compound; symmetry; system; functional; remark; result
Sr2La2Zn3Cu; Cmmm; -; ML-DFT (PBEsol); -; predicted band-gap energy 0.00 eV
GeSi5; I-4m2; T = 300 K; ML-DFT (r2SCAN); -; lattice thermal conductivity κ_pure of isotopically pure material 78 W/(m K)
Y4ZrTi2S2O10; I4/mmm; -; ML-hybrid DFT (HSE06); -; electronic part of the relative permittivity (ε_el) 5.02
Al(111) on YVO4(110) (zircon structure); -; -; ML-r2SCAN+rVV10 with HSE06 band edges; -; E_c − E_F at the interface 0.27 eV
Ag7O8(NO3); P2_1; O vacancy (V_O) diffusion, path: the easiest; ML-r2SCAN on a learned potential's paths; -; E_mig 0.75 eV
BeV2O6; P-1; temperature: 300; ML-DFT (r2SCAN); -; isotopically pure average lattice thermal conductivity at room temperature (r2SCAN, BTE) 4.6 W/(m K)
Cs2CeAg2Se4; C2/m; -; ML-r2SCAN+rVV10; -; effective mass of a hole (m*_h) 1.26 m₀
CrCu12Ag2Pt3; C2; -; ML-DFT (r2SCAN); -; predicted band-gap energy 0.00 eV
amorphous Zr49S26Ta25; -; -; ML-r2SCAN+rVV10; a learned potential made the glass; formation energy per atom -0.73 eV atom⁻¹
amorphous B0.76Al0.21Ti0.03O1.1N0.28; -; -; ML-r2SCAN with HSE06's shift; "a learned potential made the glass; this method failed a lab check"; predicted optical band gap (Tauc) 4.59 eV
ZnPtSeO6; P-31c; -; ML-r2SCAN+U; -; shear modulus G 72 GPa
R3m InSe(0001) on Fm-3m HoN(100), fit 2; -; -; ML-r2SCAN+rVV10; this method failed a lab check; interface separation energy 0.43 J/m^2
Al12Si7C16; Pa-3; -; ML-DFT (r2SCAN); -; isotopically pure average lattice thermal conductivity at room temperature (r2SCAN, BTE) 18.9 W/(m K)
NdCrNiAsO8; P-4m2; -; ML-r2SCAN+U and HSE06; -; ε_s 10.8
amorphous Te47Ge27Se14Si12; -; -; an ML model of a learned potential; -; dens. 4.73 g/cm3
Tl2Sr(CO3)2; R-3m; -; ML-r2SCAN+rVV10; -; effective mass of a hole (m*_h) 2.82 m₀
Ta4Al2C; Pbam; (111) surface; ML-r2SCAN+rVV10; -; specific surface energy 2.87 J/m^2
Ca2ZnO3; Cmc21; Co on Zn's site; ML-r2SCAN with HSE06 band edges; further charges may be stable; E(+/0) - E_VBM 1.89 eV
SrSe (100)/CaS (100); -; -; ML-r2SCAN+rVV10 with HSE06 band edges; -; ΔE_v (SrSe relative to CaS) 0.50 eV
Sc4Fe2N; Fd-3m; interchange of one Fe atom and one Sc atom, charge: 0; ML-DFT (r2SCAN); -; formation energy of a pair of neighbouring anti-site defects 2.15 eV
CaTiWO6; P2_1/c; T = 300 K; ML-DFT (r2SCAN); -; lattice thermal conductivity κ_pure of isotopically pure material 3.18 W/(m K)
Mg2Ir2In3; C2/m; -; ML-DFT (r2SCAN); -; shear modulus G 39.9 GPa
(131) NaSH·H2O surface; C2/m; -; ML-DFT (r2SCAN); -; IP 5.60 eV
YTaF6; R-3m; -; ML-DFT (r2SCAN); -; ΔH_f -3.62 eV atom⁻¹
KPa2(PO4)3; R-3c; -; ML-r2SCAN+U; -; shear modulus G 32.1 GPa
Y3Au2Ge3; Cmcm; interchange of one Au atom and one Ge atom, charge: 0; ML-DFT (r2SCAN); -; formation energy of a pair of neighbouring anti-site defects 0.71 eV
Zn2SiS4; R-3; neutral vacancy on the Zn sublattice, Zn-rich chemical potentials; ML-DFT (r2SCAN); -; defect formation energy 4.07 eV
KNiGeS3; P2221; (001) surface; ML-DFT (r2SCAN); -; IP 3.44 eV
Er2Mn12P7; P-6; -; ML-DFT (r2SCAN); -; Drude plasma frequency 1.18 eV
La4FeRu3Ge4O4; P-42m; -; ML-hybrid DFT (HSE06); -; predicted band-gap energy 0.00 eV
C16H24Br2N4O2S2; P-1; (-111) surface, from the bulk band edges; ML-hybrid DFT (HSE06); -; IP 6.13 eV
Ti10ZnFe2BiC10; P-4m2; -; ML-DFT (r2SCAN); -; Drude plasma frequency 2.34 eV